rhombohedral BaYMg4Ga3 (R-3m, rhombohedral) was studied in ML-DFT (r2SCAN), where its hydrostatic bulk modulus equals 43 GPa.
triclinic CaBN2 (P-1, triclinic) was studied in ML-DFT (r2SCAN), where its hydrostatic bulk modulus equals 87 GPa.
triclinic Ba2SrMn6As3P3 (P1, triclinic) was studied in ML-r2SCAN+rVV10, where its hydrostatic bulk modulus equals 53 GPa.
orthorhombic Ca2Y3Mg2 (Cmmm, orthorhombic) was studied in ML-DFT (r2SCAN), where its hydrostatic bulk modulus equals 29 GPa.
orthorhombic Ba6PtCu (Amm2, orthorhombic) was studied in ML-DFT (r2SCAN), where its hydrostatic bulk modulus equals 9 GPa.
tetragonal Pd5BiSb (P4/mmm, tetragonal) was studied in ML-DFT (r2SCAN), where its hydrostatic bulk modulus equals 135 GPa.
Within ML-DFT (r2SCAN), tetragonal CoPd2Nb3 (P4/mmm, tetragonal) is found to have a hydrostatic bulk modulus of 195 GPa.
monoclinic Ca2AuSn2 (C2/m, monoclinic) was studied in ML-DFT (r2SCAN), where its hydrostatic bulk modulus equals 52 GPa.